InCoSr₂O₅ in Cmc2₁
functional: ML-r2SCAN meta-GGA
bandwidth of the spin-wave dispersion: 56 meV

La10Cr13C18 in I-43m
functional: ML-r2SCAN meta-GGA
first-moment Debye temperature: 651 K